Estimated by a model fitted to DFT

Q: What does ML-predicted HSE06 give for Cl on S's site next to Ni on W's site in 2H-WS2 in P63/mmc?
A: The binding energy (positive if they attract) (between neutral defects) is 1.68 eV.

Q: What does ML-predicted HSE06 give for Mo on Cu's site next to Sn on Cu's site in Cu2O in Pn-3m (remark: shallow levels aren't counted)?
A: The transition level below conduction band (+1/0) is 0.83 eV.

Task: estimate the ML-estimated HSE06 result for Ti on In's site next to a vacancy of P in zinc-blende InP in F-43m (remark: shallow levels aren't counted).
Answer: transition level above valence band (+1/0) 0.93 eV

Q: What does ML-HSE06 give for the Ga–Mo complex (Ga$_{O}$–Mo$_{In}$) in bixbyite In$_{2}$O$_{3}$ in Ia$\bar{3}$?
A: The binding energy (positive if they attract) (Ga_O(0) + Mo_In(+2) → Ga_O–Mo_In(+2)) is 1.96 eV.

Task: estimate the ML-predicted HSE06 result for the Ca–Si complex (Ca$_{Si}$–Si$_{i}$) in tetragonal ZrSiO$_{4}$ in I4$_{1}$/amd.
Answer: binding energy (positive if they attract) (Ca_Si(-1) + Si_i(+4) → Ca_Si–Si_i(+3)) 3.47 eV

Q: What does estimated r²SCAN give for vanadium interstitial migration in hexagonal MoS$_{2}$ in P6$_{3}$/mmc (bulk 2H, neutral)?
A: The migration barrier is 1.31 eV.

Q: What does ML-HSE06 give for interstitial C next to interstitial vanadium (V, which isn't a vacancy) in 4H-SiC in P63mc (remark: shallow levels aren't counted)?
A: The transition level above valence band (+2/+1) is 0.73 eV.

Q: What does ML-predicted HSE06 give for the Hf–Li complex (Hf$_{i}$–Li$_{i}$) in monoclinic HfO$_{2}$ in P2$_{1}$/c (remark: shallow levels aren't counted)?
A: The transition level above valence band (+2/+1) is 4.46 eV.

Task: estimate the ML-predicted HSE06 result for the O–Li complex (O$_{F}$–Li$_{i}$) in cubic CaF$_{2}$ in Fm$\bar{3}$m (remark: shallow levels aren't counted).
Answer: transition level above valence band (+2/+1) 1.62 eV

Q: What does surrogate HSE06 give for Ni migration by the interstitial mechanism in Si in Fd-3m (diamond-cubic, charge +1)?
A: The migration barrier is 0.22 eV.

Task: estimate the ML-predicted HSE06 result for interstitial Na next to interstitial vanadium (V, which isn't a vacancy) in monoclinic ZrO2 in P21/c.
Answer: binding energy (positive if they attract) (Na_i(+1) + vanadium_i(-1) → Na_i–vanadium_i(0)) 0.53 eV

Q: What does ML-estimated r²SCAN give for O-vacancy-assisted migration of O-site I in hexagonal ZnO in P6$_{3}$mc (wurtzite, +3 charge state)?
A: The migration barrier is 1.95 eV.